{"compound": "ScRh–AlSb (110) interface", "method": "ML-r2SCAN", "energy per unit interface area [J/m2]": 0.4}